At the ML-r2SCAN with HSE06 band edges level, the ZrGa/3C-SiC (100) interface (remark: this method failed a lab check) shows an electron barrier of 0.50 eV.

According to ML-r2SCAN with HSE06 band edges, the PdSb/H-terminated diamond (100) interface (remark: this method failed a lab check) has an electron barrier of 4.91 eV.

At the ML-r2SCAN with HSE06 band edges level, the YPb3/Si (111) interface (remark: this method failed a lab check) shows an electron barrier of 0.30 eV.

At the ML-r2SCAN with HSE06 band edges level, CaGe on O-terminated diamond(111) (remark: this method failed a lab check) shows an electron barrier of 3.78 eV.

At the ML-r2SCAN with HSE06 band edges level, the Ta2Co/6H-SiC (0001) interface (remark: this method failed a lab check) shows an electron barrier of 0.93 eV.

At the ML-r2SCAN with HSE06 band edges level, the Mo3Ga/InAs (100) interface (remark: this method failed a lab check) shows an electron barrier of -0.36 eV.

According to ML-r2SCAN with HSE06 band edges, the Pt2Ga3/Ge (111) interface (remark: this method failed a lab check) has an electron barrier of 0.67 eV.

At the ML-r2SCAN with HSE06 band edges level, the NbC/β-Ga2O3 (-201) interface (remark: this method failed a lab check) shows an electron barrier of -0.09 eV.